# Learned estimates of DFT results for known or invented materials

ML-r²SCAN+rVV10 run on Y (0001)/LiNbO3 (11−20) stack (remark: this method failed a lab check) finished: work of separation = 2.92 J/m²
ML-r²SCAN+rVV10 run on W (110)/Pb-terminated PbTiO3 (100) stack (remark: this method failed a lab check) finished: work of separation = 1.28 J/m²